A fitted model's guesses for real and hypothetical materials (not calculations).

formula & symmetry & functional & cohesive energy [eV/atom] \\
\hline
Nb$_{4}$SiGaC$_{2}$ & P$\bar{6}$m2, #187 & ML-r2SCAN meta-GGA & 6.68 \\
InCdIO$_{6}$ & P$\bar{3}$1c, #163 & ML-r2SCAN meta-GGA & 3.46 \\
Al$_{3}$Nb$_{4}$Sc$_{2}$C$_{3}$ & C2/c, #15 & ML-r2SCAN meta-GGA & 6.32 \\
Ti$_{4}$Hg$_{3}$BeO$_{12}$ & C2/m, #12 & ML-r2SCAN meta-GGA & 5.26 \\
Pd$_{4}$Zr$_{2}$SnSb$_{4}$ & Pm, #6 & ML-r2SCAN meta-GGA & 4.38 \\
Pd$_{8}$La$_{3}$Ba & R3m, #160 & ML-r2SCAN meta-GGA & 4.68 \\
Ca2Ti2HgSb3Ru3 & Fm-3m & ML-r2SCAN meta-GGA & 4.22 \\
Ni$_{2}$Al$_{2}$Ba$_{2}$B & P$\bar{4}$2m, #111 & ML-r2SCAN meta-GGA & 4.06 \\
Pd$_{2}$Zr$_{2}$Sc & P4/mbm, #127 & ML-r2SCAN meta-GGA & 5.31 \\
RhCo$_{3}$La$_{2}$P$_{4}$ & P$\bar{4}$m2, #115 & ML-r2SCAN meta-GGA & 5.14 \\
Cr$_{16}$Ti$_{16}$Hf$_{15}$Zr & P$\bar{3}$m1, #164 & ML-r2SCAN meta-GGA & 4.90 \\
V$_{2}$Al$_{2}$Zn$_{2}$Sr & P$\bar{3}$m1, #164 & ML-r2SCAN meta-GGA & 3.24 \\